None of the values below was calculated or measured; each is a machine-learned estimate of what the named method would yield. Some random noise has been added.

The work of separation (relaxed, with the impurity staying on whichever surface gives the lower energy) that estimated r2SCAN+rVV10 assigns to Pt(111)/Al2O3(11-20) (corundum structure) with Cr at 0.36 monolayer coverage between film and substrate (remark: this method failed a lab check: a work of adhesion's change between two substrates) is 1.45 J/m2.
What does estimated r2SCAN give for the interfacial segregation energy (energy at the preferred interface site, taking the semiconductor interior as zero) of Sn occupying one Si site located at the Si(110)/ScIr boundary (remark: an idealized interface)? about -0.6 eV.
If you need the neutral-state binding energy for the 1NN complex of S substituting for Ge with a single Fe interstitial in SiGe, ordered as zinc blende (the real alloy is random), estimated HSE06 gives 1.2 eV.
For Ti on the Al sublattice and interstitial vanadium in adjacent positions in the θ-Al2O3 lattice, estimated HSE06 gives the binding energy (energy released when two neutral defects form a neutral pair) as 1.6 eV.
For a single La atom replacing Cd paired with substitutional Cl on the Te site at nearest-neighbour distance in CdTe (F-43m), the pairing energy (isolated neutral defects minus neutral pair, positive if bound) at the estimated HSE06 level of theory is 0.4 eV.
Note that the estimated r2SCAN segregation energy (negative when the best interface site is more stable than a site inside the semiconductor) for Ga at a site normally held by Si at the buried interface of BaGe-covered Si(001) (remark: an idealized interface) is -1.1 eV.
